Machine-learning estimates for possibly hypothetical materials (not calculations):

ML-r2SCAN+rVV10 predicts that Zn2As2S6 (R-3) has a Debye temperature from the mean lattice vibrational frequency of 405 K. ML-DFT (r2SCAN) predicts that rhombohedral Zr₆RuIn (#148) has a free-carrier plasma energy without interband screening of 3.0 eV. ML-DFT (r2SCAN) predicts that orthorhombic SrPd₄In₂Sn (#47) has an interband ε2 at 1 eV of 25. ML-r2SCAN+D4 gives monoclinic C₃N₃Br₃ (#15) a tensile modulus of 12 GPa.